Machine-learning estimates, not calculations

CuAu-type In$_{0.5}$Ga$_{0.5}$As, pair made of a Nb-on-Ga substitution and a Ta-on-Ga substitution (Nb$_\text{Ga}$–Ta$_\text{Ga}$), an ordered alloy; estimated HSE (remark: shallow levels aren't counted); trap depth E$_{c}$ − E$_{t}$ (+2/+1): 0.29 eV
alpha-quartz SiO2 [P3221], vacancy of O next to interstitial Cu; ML-HSE (remark: shallow levels aren't counted); trap depth E$_{c}$ − E$_{t}$ (+1/0): 2.25 eV
wurtzite GaN [P63mc], Cu on Ga's site next to Na on Ga's site; surrogate HSE (remark: shallow levels aren't counted); trap depth E$_{c}$ − E$_{t}$ (-1/-2): 1.96 eV
beta-Ga2O3 [C2/m], vacancy of O next to interstitial N; estimated HSE (remark: shallow levels aren't counted); trap depth E$_{c}$ − E$_{t}$ (+3/+1): 3.02 eV
zircon-type hafnium(IV) silicate, pair made of an As-on-O substitution and a Mg-on-Hf substitution (As$_\text{O}$–Mg$_\text{Hf}$); surrogate HSE (remark: shallow levels aren't counted); trap depth E$_{c}$ − E$_{t}$ (-2/-3): 3.05 eV
aluminium nitride, pair made of a La-on-Al substitution and a native N interstitial (La$_\text{Al}$–N$_\text{i}$); ML-estimated HSE (remark: shallow levels aren't counted); trap depth E$_{c}$ − E$_{t}$ (+3/+2): 5.1 eV
4H-carborundum, pair made of an Al-on-Si substitution and a Bi-on-C substitution (Al$_\text{Si}$–Bi$_\text{C}$); ML-estimated HSE (remark: shallow levels aren't counted); trap depth E$_{c}$ − E$_{t}$ (+1/0): 2.18 eV
h-boron nitride [P6$_{3}$/mmc], pair made of a Mg-on-B substitution and F in an interstitial position (Mg$_\text{B}$–F$_\text{i}$); surrogate HSE (remark: shallow levels aren't counted); trap depth E$_{c}$ − E$_{t}$ (-1/-2): 1.95 eV
quartz-type germanium(IV) oxide, pair made of an Ag-on-Ge substitution and a Si-on-O substitution (Ag$_\text{Ge}$–Si$_\text{O}$); ML-HSE (remark: shallow levels aren't counted); trap depth E$_{c}$ − E$_{t}$ (+4/+3): 4.29 eV
theta-Al2O3 [C2/m], Hf on Al's site next to interstitial Na; ML-HSE (remark: shallow levels aren't counted); trap depth E$_{c}$ − E$_{t}$ (+2/0): 1.61 eV
zinc monoxide, pair made of an As-on-O substitution and a N-on-O substitution (As$_\text{O}$–N$_\text{O}$); ML-HSE (remark: shallow levels aren't counted); trap depth E$_{c}$ − E$_{t}$ (+2/+1): 1.47 eV
ordered Hf$_{0.5}$Zr$_{0.5}$O$_{2}$ [Pc], pair made of a Sr-on-Hf substitution and a W-on-Hf substitution (Sr$_\text{Hf}$–W$_\text{Hf}$), an ordered alloy; ML-predicted HSE (remark: shallow levels aren't counted); trap depth E$_{c}$ − E$_{t}$ (0/-1): 2.13 eV
sinoite (disilicon dinitride oxide), pair made of a Sb-on-Si substitution and C in an interstitial position (Sb$_\text{Si}$–C$_\text{i}$); estimated HSE (remark: shallow levels aren't counted); trap depth E$_{c}$ − E$_{t}$ (-1/-3): 0.93 eV
diamond (carbon), pair made of Be at a substitutional site and Y at a substitutional site (Be$_\text{C}$–Y$_\text{C}$); ML-estimated HSE (remark: shallow levels aren't counted); trap depth E$_{c}$ − E$_{t}$ (-1/-2): 0.13 eV